ML estimates for possibly hypothetical materials (not simulated directly):

According to ML-r2SCAN+rVV10 with HSE06 band edges, CoAl(110) on top of β-silicon nitride-type Si3N4(10−10) has an electron barrier of 3.5 eV. According to ML-r2SCAN+rVV10 with HSE06 band edges, Ta(110) on top of GaPO4(01−12) has an electron barrier of 2.3 eV. At the ML-r2SCAN+rVV10 with HSE06 band edges level, Tl(0001) on top of Li3PO4(110) shows an electron barrier of 4.4 eV. At the ML-r2SCAN+rVV10 with HSE06 band edges level, Au(111) on top of ThO2(110) shows an electron barrier of 4.3 eV. At the ML-r2SCAN+rVV10 with HSE06 band edges level, V(110) on top of α-cristobalite-type SiO2(111) shows an electron barrier of 3.7 eV. At the ML-r2SCAN+rVV10 with HSE06 band edges level, Pt3Sn(111) on top of polar orthorhombic hafnia-type HfO2(110) shows an electron barrier of 3.3 eV. At the ML-r2SCAN+rVV10 with HSE06 band edges level, Al(111) on top of baddeleyite-type ZrO2(111) shows an electron barrier of 0.9 eV. At the ML-r2SCAN+rVV10 with HSE06 band edges level, Pt3Sn(111) on top of PbWO4(101) shows an electron barrier of 2.4 eV. According to ML-r2SCAN+rVV10 with HSE06 band edges, Ca(111) on top of WO3(010) has an electron barrier of 0.0 eV. According to ML-r2SCAN+rVV10 with HSE06 band edges, Re(0001) on top of HfSiO4(100) has an electron barrier of 2.7 eV. At the ML-r2SCAN+rVV10 with HSE06 band edges level, CuAu(101) on top of LaInO3(001) shows an electron barrier of 1.9 eV. According to ML-r2SCAN+rVV10 with HSE06 band edges, Ir(001) on In2O3(0001) (corundum structure) has an electron barrier of -0.1 eV.